Values estimated by a neural network for possibly hypothetical materials.

monoclinic ScLi(C2O4)(SeO4)·H2O (No. 12); ML-r²SCAN+rVV10; hole mass 8 m_e
trigonal Co2F2S (No. 164); ML-r²SCAN+rVV10; hole mass 3.1 m_e
monoclinic F6S2Sb (No. 14); ML-r²SCAN+rVV10; hole mass 15 m_e
monoclinic Ge4LuN7Sr (No. 12); ML-r²SCAN; hole mass 1.9 m_e
triclinic Ge3In2S5Te4Zn (No. 2); ML-r²SCAN+rVV10; hole mass 1.0 m_e
triclinic C12H16BN6NaS3 (No. 2); ML-r²SCAN+rVV10; hole mass 10 m_e
cubic BiFr6H3Sb2 (No. 204); ML-r²SCAN+rVV10; hole mass 1.6 m_e
monoclinic O6RbTlV2 (No. 15); ML-r²SCAN; hole mass 5 m_e
monoclinic K3NpO4(OH)2·2H2O (No. 14); ML-r²SCAN; hole mass 15 m_e
orthorhombic AgCsFe3S4 (No. 44); ML-r²SCAN; hole mass 6 m_e
C9H13ClO4 (P21); ML-r²SCAN+rVV10; hole mass 12 m_e
orthorhombic CsHgSe3Y (No. 63); ML-r²SCAN+rVV10; hole mass 0.7 m_e